Estimates for ideal, clean interfaces

1. I4/mmm BaO2(001) on R-3m B6O(01-12): ML-estimated r2SCAN+rVV10 W_sep 3.2 J/m^2
2. Pnma NiGe(101) on an I4₁/a SrZnF₄(112) substrate: ML-estimated r2SCAN+rVV10 (remark: this method failed a lab check: work of separation) W_sep 0.8 J/m^2
3. Pm3̄m TiIr₃(100) on a P6/mmm ZrB₂(112̄0) substrate: ML-estimated r2SCAN+rVV10 W_sep 5.4 J/m^2
4. Fm-3m TiC(100) on I4/mcm Hf2Ge(211): ML-estimated r2SCAN+rVV10 W_sep 2.9 J/m^2
5. Cmcm YGe3(010) on F-43m ScPtSb(100): ML-estimated r2SCAN+rVV10 (remark: this method failed a lab check: work of separation) W_sep 2 J/m^2
6. P63/mmc CrSb(0001) on Pm-3m NiAl(111): ML-estimated r2SCAN+rVV10 W_sep 4.7 J/m^2
7. Ta(110) on Pd-ended PdCoO2(0001) (delafossite structure): ML-estimated r2SCAN+rVV10 (remark: this method has passed no lab check, and failed one on pairs that react) W_sep 6 J/m^2
8. Im3̄m W(100) on a Fd3̄m LaRu₂(110) substrate: ML-estimated r2SCAN+rVV10 W_sep 5.6 J/m^2